Rough figures, taken from calculations and perturbed at random.

Going by approximate DFT-HSE06, the binding energy (positive if they attract) (F_O(0) + Sc_Hf(-1) → F_O–Sc_Hf(-1)) for the Sc_Hf–F_O complex in baddeleyite-type hafnia should be 0.3 eV.
Within the approximate DFT-HSE06 approximation, the migration barrier (in all three dimensions) for Va_Ga-mediated Ti_Ga diffusion in gallium arsenide (-2 charge state) takes the value 1.71 eV.
Based on approximate DFT-HSE06, the binding energy (positive if they attract) (between neutral defects) for the Zn_Ga–F_N complex in gallium nitride is estimated at 3.00 eV.
Based on approximate DFT-HSE06, the metastable transition level below conduction band (-3/-4) for the Va_Zr–Ti_Zr complex in monoclinic zirconium dioxide (P2_1/c) (remark: Ti_Zr–v_Zr can rearrange into a lower defect) is estimated at 3.40 eV.
Next is Ni3Mn on a-Al2O3 (remark: a learned potential made the glass), where approximate DFT-r2SCAN puts the unrelaxed work of separation at about 1.6 J/m².
Question: For AlBa on a-ZrO2 (remark: a learned potential made the glass), what is the unrelaxed work of separation in approximate DFT-r2SCAN? Answer: about 1.4 J/m².
Approximate DFT-HSE06 predicts the binding energy (positive if they attract) (between neutral defects) for the Y_Hf–W_Hf complex in monoclinic ordered Hf0.5Zr0.5O2 (Pc, ordered alloy) to be about 2.99 eV.
Within the approximate DFT-HSE06 approximation, the binding energy (positive if they attract) (N_O(+3) + Sc_Hf(-1) → N_O–Sc_Hf(+2)) for the Sc_Hf–N_O complex in orthorhombic hafnia (Pca2_1) takes the value 1.0 eV.
Our approximate r2SCAN (VASP, relaxed) estimate of the shift of the electron barrier for B for Si in plane 2 (site 2, with 4 Si as neighbours) at a contact of amorphous Ti0.50Si0.50 on Si, sample 10 is about 0.37 eV.
Note that the approximate r2SCAN (VASP, relaxed) segregation energy from the bulk for silicon contacted by amorphous Ti0.50Si0.50 (sample 23) with B in place of Si at site 1 of plane 2 (4 neighboring Si atoms) is -0.75 eV.
Our approximate DFT-HSE06 estimate of the transition level above valence band (+2/+1) for the W_In–Li_Zn complex in monoclinic IGZO (P2/m, ordered alloy) is 2.13 eV.
If you need the metastable transition level below conduction band (0/-1) for F on O's site next to a vacancy of Al in rhombohedral LaAlO3 (R-3c) (remark: the host may rearrange around F_O–v_Al(0)), approximate DFT-HSE06 gives 4.54 eV.
